Machine-learning estimates, not calculations

ML-estimated HSE06 predicts that a vacant O site beside O in place of one Hf atom in baddeleyite-type HfO2 (remark: shallow levels aren't counted) has a (-1/-2) level measured from the valence band maximum of 3.87 eV.